Mo8Zr7FeO32 in C2, #5 by ML-r2SCAN+U -> highest magnetic moment on any atom 3.65 μ_B
FeCoSr4N4 in P2_1/m, #11 by ML-r2SCAN -> highest magnetic moment on any atom 2.08 μ_B
ReCr2Ge in P4/mmm, #123 by ML-r2SCAN -> highest magnetic moment on any atom 2.41 μ_B
Ga4FeMnN6 in R3m, #160 by ML-PBEsol -> highest magnetic moment on any atom 2.38 μ_B